Formula; Symmetry; Method; Debye temperature [K]
Hf5NbSi4; P4/m; ML-r2SCAN meta-GGA; 414